# Approximate values from a learned model for materials that may not exist

When BaSi6 on AlSb(001) is calculated with ML-r²SCAN, the specific interfacial energy is -0.4 J/m².

When Cs$_2$N$_4$O$_3$ (Pmm2) is calculated with ML-HSE06, the estimated band gap is 3.6 eV.

We ran ML-r2SCAN+rVV10 with HSE06 band edges on a P-3m1 CaMg$_2$Bi$_2$(0001)/I-42d CuGaSe$_2$(101) junction, lattice match 2 and found that its valence band offset (film relative to the substrate) is 1.3 eV.

We ran ML-r2SCAN+rVV10 on the Ca–Bi antisite pair in FeBiCa$_2$S$_5$ (Pnma) (charge: 0) and found that its close anti-site pair energy is 0.7 eV.

We ran ML-r²SCAN on Mg on an AlGaN$_2$(000-1) substrate and found that its specific interfacial energy is -0.1 J/m².

We ran ML-r²SCAN on PuNpNa$_2$S$_4$ (P2/m) and found that its high-frequency dielectric constant is 6.3.

We ran ML-r²SCAN on GaInCu$_2$Sr$_2$ (P3m1) and found that its ħω_p is 4.4 eV.

When a (001)-oriented Sr$_2$Si surface (Pnma) is calculated with ML-r²SCAN, the IP is 2.4 eV.

We ran ML-r²SCAN on Pt$_4$Rh$_3$CoAg (Cm) and found that its G is 87 GPa.

When CuGeSb$_2$ (P-4m2) is calculated with ML-r²SCAN, the K$_0$ is 61 GPa.

When a (201)-oriented CuMoNb$_2$ surface (P4/mmm) is calculated with ML-r²SCAN, the work function is 4.1 eV.

When Zn$_{10}$BiSc (Pmmm) is calculated with ML-r²SCAN, the estimated band gap is 0.0 eV.